ML-HSE gives Sc2MoSiO8 (P21/c, #14) a predicted energy gap of 3.56 eV.

ML-r²SCAN predicts that FeSi3 (Pbam, #55) has a plasma energy ħω_p of 2.33 eV.

ML-RPBE gives the (100) surface plane of NaMgScMoO6 (P21, #4) a H adsorption energy (RPBE) of -0.61 eV.

ML-HSE predicts that the (311) surface plane of Gd4Y2Hg3Te8Se4 (Fd-3m, #227) (from the bulk band edges) has an ionization potential of 5.33 eV.

ML-r²SCAN gives Al20.7Mg9.2Si6.4Ti3.6O60.2 glass (remark: a learned potential made the glass) a formation energy per atom of -3.05 eV atom⁻¹.

ML-r2SCANh predicts that YSiSbO6 (P1, #1) (remark: without LO-TO splitting) has a maximum zone-center phonon frequency (no LO-TO splitting) of 928 1/cm.

ML-r2SCAN+rVV10 predicts that Y19.3Te7.5Ta4.7Ti4.3O64.2 glass (remark: a learned potential made the glass) has a density of 5.66 g/cm3.

ML-r²SCAN gives NdZnGa3 (I-4m2, #119) (remark: 4f levels left out) a predicted energy gap of 0.00 eV.

ML-r²SCAN predicts that FrYZn2F8 (R32, #155) has a hole mass of 5.3 mₑ.

ML-r2SCAN with HSE06 band edges gives the point defect F_O in KIO4 (I41/a, #88) (remark: further charges may be stable) a charge-state transition level (0/-) referenced to the VBM of 2.59 eV.

ML-r²SCAN predicts that Ba6CaCu2Ge2Pd15 (I4/mmm, #139) has a bulk elastic modulus of 68 GPa.

ML-r2SCAN+U+rVV10 and HSE06 gives Ba3Mn2ZrO9 (P63/mmc, #194) an ε∞ of 5.07.